Approximate values: calculated results with some random noise added.

We report the approximate r²SCAN+rVV10 work of separation for tetragonal LaOF(100) covered by α-Ge3N4(10-10) as about 2.1 J/m2.
Going by approximate r²SCAN+rVV10, the work of separation for rhombohedral IrF3(01-12) covered by hexagonal AlN(11-20) should be 2.40 J/m2.
For tetragonal SnO2(100) covered by monoclinic TiO(001) (remark: this method failed a lab check: work of separation), the approximate r²SCAN+rVV10 work of separation is 3.83 J/m2.
Turning to cubic Ge(100) covered by tetragonal Cu2CdGeSe4(001), the approximate r²SCAN+rVV10 work of separation amounts to about 0.56 J/m2.
Method: approximate r²SCAN+rVV10; property: work of separation; structure: I4/m Ga2Te5(100) on P63/mmc BaAgP(0001); value: 0.7 J/m2.
Approximate r²SCAN+rVV10 work of separation for cubic SrTiO3(110) covered by monoclinic Ba3P14(010): 0.36 J/m2.
As for Fm-3m Ag(100) on Pa-3 CuS2(100), the work of separation with approximate r²SCAN+rVV10 comes out at 0.99 J/m2.
